Estimates, from a fitted model

For each compound: ML-estimated band gap [eV]; ML-estimated bulk modulus B [GPa]; ML-estimated indentation hardness [GPa]; ML-estimated Debye θ [kelvin]
Co<sub>4</sub>PSe<sub>6</sub>: 0.63 81 4.62 284
BiGeBTe<sub>4</sub>: 0.52 27.3 1.47 157
Sn<sub>0.52</sub>Pb<sub>0.48</sub>Se: 0.23 48.3 0.54 185
Ca2ZnO2Cu2S2: 2.75 83 3.96 345
MgGa<sub>6</sub>Pb<sub>5</sub>S<sub>15</sub>: 2.41 38.7 2.08 218
Rb0.85Cs0.15FeTe2 (R-3m): 0.53 18.0 0.96 146
Co<sub>0.98</sub>Cu<sub>0.02</sub>I<sub>2</sub>: 3.35 15.5 1.15 128
NbAgSe3: 0.54 77 1.96 233